formula & space group & system & method & remark & result \\
\hline
Rb3SbO4(103) slab & I-42m & - & ML-DFT-r2SCAN & - & ionisation energy 3.8 eV \\
Sc7Ti2NbN10(101) slab & P-1 & - & ML-DFT-r2SCAN & - & workfunction 2.3 eV \\
P4Se5 & Pna21 & (100) surface & ML-r2SCAN+rVV10 & - & surface energy 0.2 J/m2 \\
In2Se & P6_3/mmc & - & ML-r2SCAN+rVV10 & - & compression modulus 34 GPa \\
a-Si0.65Ta0.35O1.06N0.74 & - & - & ML-DFT-r2SCAN & a learned potential made the glass & static dielectric constant 10 \\
Rh(111)–graphite-type C(0001) interface & - & - & ML-r2SCAN+rVV10 & this method failed a lab check & ideal work of separation 0.6 J/m2 \\
LaxY1−xScO3 (x = 0.5)/SrxPb1−xTiO3 (x = 0.5) on a (001) BaTiO3 substrate & - & - & an ML model of a dielectric-dependent hybrid + SOC & this method failed a lab check & conduction-band edge of the second layer above that of the first layer -2.7 eV \\
SrGd4Si3O13 & P63 & - & ML-DFT-r2SCAN & - & mh 6 m_e \\
Ca2BiMoO5N(110) slab & Cmc2_1 & - & ML-DFT-r2SCAN & - & surface energy 0.5 J/m2 \\
CsCu2Se3 & C2/m & - & ML-DFT-HSE06 & - & estimated energy band gap 0.0 eV \\
SrCd2Sb2(112) slab & I4/mmm & - & ML-DFT-r2SCAN & - & workfunction 3.9 eV \\
VPt4Al & P1 & - & ML-DFT-r2SCAN & - & estimated energy band gap 0.0 eV \\